| crystal | theory | remark | Young's modulus of elasticity [GPa] |
|---|---|---|---|
| amorphous Zn56Si21Al13Sn10 oxide | ML-r²SCAN+rVV10 | a learned potential made the glass | 97 |
| amorphous Sb20Si40Hf9Te31 | ML-r²SCAN+rVV10 | a learned potential made the glass | 39.9 |
| amorphous N86Zr14 oxide | ML-r²SCAN+rVV10 | a learned potential made the glass | 41.9 |
| melt-quenched amorphous germanium-antimony-tellurium-selenium (30 at.% Ge, 37 at.% Sb, 21 at.% Te and 12 at.% Se) | ML-r²SCAN+rVV10 | a learned potential made the glass | 30.9 |
| amorphous Hf53Fe28Ti19 oxide | ML-r²SCAN+rVV10 | a learned potential made the glass | 130 |
| melt-quenched amorphous germanium-tellurium-selenium (4 at.% Ge, 88 at.% Te and 8 at.% Se) | ML-r²SCAN+rVV10 | a learned potential made the glass | 18.7 |
| amorphous Ge15Sb11Se74 | ML-r²SCAN+rVV10 | a learned potential made the glass | 14.7 |
| melt-quenched amorphous Si<sub>21.6</sub>B<sub>11.6</sub>Al<sub>6.8</sub>O<sub>38.4</sub>N<sub>21.6</sub> | ML-r²SCAN+rVV10 | a learned potential made the glass | 113 |
| melt-quenched amorphous Te-Ta-Hf-O (cation ratio Te:Ta:Hf = 44:32:24) | ML-r²SCAN+rVV10 | a learned potential made the glass | 72 |
| melt-quenched amorphous Pb-Ti-Zr-O (cation ratio Pb:Ti:Zr = 52:29:19) | ML-r²SCAN+rVV10 | a learned potential made the glass | 51.9 |
| amorphous Mo71Si25Ba4 oxide | ML-r²SCAN+rVV10 | a learned potential made the glass | 41.5 |
| melt-quenched amorphous boron-nitrogen (69 at.% B and 31 at.% N, ρ = 2.467 g/cm³) | ML-r²SCAN+rVV10 | a learned potential made the glass | 311 |
| melt-quenched amorphous W-Nb-Ti-O (cation ratio W:Nb:Ti = 75:21:4) | ML-r²SCAN+rVV10 | a learned potential made the glass | 40.8 |
| melt-quenched amorphous Sn-Ga-In-Zn-O (cation ratio Sn:Ga:In:Zn = 45:24:20:11) | ML-r²SCAN+rVV10 | a learned potential made the glass | 121 |
| amorphous tungsten-iridium-gold (62 at.% W, 32 at.% Ir and 6 at.% Au) | ML-DFT (r2SCAN) | a learned potential made the glass; the modulus is about 15% above a fully relaxed glass's | 210 |
| amorphous cobalt-iron-silicon (67 at.% Co, 11 at.% Fe and 22 at.% Si) | ML-DFT (r2SCAN) | a learned potential made the glass; the modulus is about 15% above a fully relaxed glass's | 173 |
| amorphous C65H23Si12 at 1.800 g/cm³ | ML-r²SCAN+rVV10 | a learned potential made the glass | 105 |
| amorphous tin-arsenic (93 at.% Sn and 7 at.% As) | ML-r²SCAN+rVV10 | a learned potential made the glass | 44.8 |
| melt-quenched amorphous tellurium-selenium (31 at.% Te and 69 at.% Se) | ML-r²SCAN+rVV10 | a learned potential made the glass | 14.7 |
| melt-quenched amorphous tin-germanium-tellurium (4 at.% Sn, 15 at.% Ge and 81 at.% Te) | ML-r²SCAN+rVV10 | a learned potential made the glass | 20.3 |
| melt-quenched amorphous W-Sr-O (cation ratio W:Sr = 71:29) | ML-r²SCAN+rVV10 | a learned potential made the glass | 37.3 |
| amorphous Ta69Zr18Al8Si5 oxide | ML-r²SCAN+rVV10 | a learned potential made the glass | 96 |
| melt-quenched amorphous aluminum-hydrogen (46 at.% Al and 54 at.% H, ρ = 2.090 g/cm³) | ML-r²SCAN+rVV10 | a learned potential made the glass | 97 |
| melt-quenched amorphous Si<sub>27</sub>La<sub>9.7</sub>Y<sub>3.6</sub>O<sub>31.7</sub>N<sub>28.1</sub> | ML-r²SCAN+rVV10 | a learned potential made the glass | 117 |
| melt-quenched amorphous Hf<sub>28.8</sub>Al<sub>9.1</sub>O<sub>43.4</sub>N<sub>18.6</sub> | ML-r²SCAN+rVV10 | a learned potential made the glass | 164 |
| amorphous N78Zr22 at 3.318 g/cm³ | ML-r²SCAN+rVV10 | a learned potential made the glass | 359 |
| melt-quenched amorphous Ti-Zn-Ta-O (cation ratio Ti:Zn:Ta = 75:15:10) | ML-r²SCAN+rVV10 | a learned potential made the glass | 117 |
| melt-quenched amorphous tantalum-boron (51 at.% Ta and 49 at.% B, ρ = 2.299 g/cm³) | ML-r²SCAN+rVV10 | a learned potential made the glass | 307 |
| amorphous Fe73B14Sc9Ga4 | ML-DFT (r2SCAN) | a learned potential made the glass; the modulus is about 15% above a fully relaxed glass's | 134 |
| melt-quenched amorphous Ti/La-doped ZrO<sub>2</sub> (9 cation % Ti and 6 cation % La) | ML-r²SCAN+rVV10 | a learned potential made the glass | 134 |
| amorphous C67Ca23P7Ti3 oxide | ML-r²SCAN+rVV10 | a learned potential made the glass | 47.9 |
| melt-quenched amorphous arsenic-antimony-tellurium-sulfur (17 at.% As, 46 at.% Sb, 20 at.% Te and 17 at.% S) | ML-r²SCAN+rVV10 | a learned potential made the glass | 25.3 |